Machine-learning estimates, not calculations

HfO2 [Pca21], C on O's site next to interstitial Fe; estimated HSE06; E_b (positive means attraction) for C_O[−] + Fe_i[+] -> (C_O-Fe_i)[0]: 1.88 eV
sapphire (alumina), nearest-neighbor Cr_i–F_O pair; ML-HSE06; E_b (positive means attraction) for E_F at the CBM: 1.71 eV
α-quartz silica, nearest-neighbor Li_i–C_O pair; ML-predicted HSE06; E_b (positive means attraction) for C_O[0] + Li_i[+] -> (C_O-Li_i)[+]: -0.04 eV
3C-silicon carbide, nearest-neighbor Te_C–F_C pair; estimated HSE06; E_b (positive means attraction) for neutral defects: 1.16 eV
hexagonal gallium nitride, nearest-neighbor Cr_i–Ge_Ga pair; ML-predicted HSE06; E_b (positive means attraction) for E_F at the CBM: 0.2 eV
c-silicon, nearest-neighbor Fe_i–Cu_i pair; surrogate HSE06; E_b (positive means attraction) for neutral defects: 0.42 eV